Output of a DFT surrogate for materials that may not exist:

With ML-DFT-HSE06, we obtain for Sb on O's site in BaNiO2 (Cmcm) (remark: further charges may be stable) an ε(-/0) − Ev of 1.4 eV.

With an ML model of a learned potential, we obtain for amorphous S82Sr18 oxide a ρ_mass of 3.2 g/cc.

With ML-DFT-r2SCAN, we obtain for Cs₃K₅H₈ (R3̄m) a hole mass of 1.1 m0.

Calculations on Na₂InTi(SbO₄)₃ (Cc) with ML-r²SCAN+rVV10 yield an estimated VBM–CBM gap of 2.7 eV.

With ML-DFT-r2SCAN, we obtain for ZnGeAsP (R3m) an estimated VBM–CBM gap of 0.0 eV.

With ML-r²SCAN+U, we obtain for La4Mn6O19 (I23) a bulk modulus of 150 GPa.

Calculations on Ba4MgPdAu9 (I4) with ML-DFT-r2SCAN yield a r2SCAN plasma frequency of 3.3 eV.

Calculations on an Ir₃Os electrode on amorphous ZrO₂ with ML-DFT-r2SCAN (remark: a learned potential made the glass; this method failed a lab check) yield a metal gate effective work function of 4.7 eV.

Calculations on Mn₃Si₂Ni₃Sn₂ (I4/mmm) with ML-DFT-r2SCAN yield a formation energy of -0.3 eV/atom.

With ML-DFT-r2SCAN, we obtain for Zn₃In₂TeO₉ (Immm) a formation energy of -1.5 eV/atom.

Calculations on amorphous Si₀.₆₈Sr₀.₃₂O₁.₀₈₁N₀.₄ with ML-DFT-HSE06 (remark: a learned potential made the glass) yield an estimated bandgap with tail states of 4.3 eV.

Calculations on a (114)-oriented InAlSe₅ surface (I4̄) with ML-DFT-r2SCAN yield an E_surf of 0.3 J m-2.